Estimated by a model fitted to DFT

- Fm-3m Al(110) on P63/mmc Hf2S(0001): ML-r2SCAN+rVV10 work of separation 3.42 J/m²
- P42/mnm TaO2(100) on Pnma Sr3GeO(100): ML-r2SCAN+rVV10 (remark: this method failed a lab check: work of separation) work of separation 1.16 J/m²
- TiC (100) (Fm-3m)/TaNi2 (001) (I4/mmm) junction: ML-r2SCAN+rVV10 work of separation 4.57 J/m²
- Ag3Sn (001) (Pmmn)/Cu3AsS4 (110) (Pmn2_1) junction: ML-r2SCAN+rVV10 (remark: this method failed a lab check: work of separation) work of separation 0.7 J/m²
- Zr2Ni (101) (I4/mcm)/AgLaOS (001) (P4/nmm) junction: ML-r2SCAN+rVV10 (remark: this method failed a lab check: work of separation) work of separation 3 J/m²
- Zn2SnO4 (001) (Imma) [spinel (100)]/CuScS2 (11-20) (P3m1) junction: ML-r2SCAN+rVV10 work of separation 1.49 J/m²
- WS2 (0001) (P6_3/mmc)/CdS (100) (F-43m) junction: ML-r2SCAN+rVV10 work of separation 0.29 J/m²
- Cu2GeTe3 (101) (Imm2)/TiGa3 (112) (I4/mmm) junction: ML-r2SCAN+rVV10 work of separation 1.41 J/m²
- I4/mmm Ba2HfS4(110) on R-3m NaScO2(0001): ML-r2SCAN+rVV10 work of separation 0.46 J/m²
- P-3m1 Ti2O(10-10) on I-42d MgGeP2(001): ML-r2SCAN+rVV10 (remark: this method failed a lab check: work of separation) work of separation 3.41 J/m²
- Ru (10-11) (P6_3/mmc)/ZnO (10-10) (P6_3mc) junction: ML-r2SCAN+rVV10 (remark: this method failed a lab check: work of separation) work of separation 1.94 J/m²
- PbTe (111) (Fm-3m)/BiCuS2 (100) (Pnma) junction: ML-r2SCAN+rVV10 work of separation 0.43 J/m²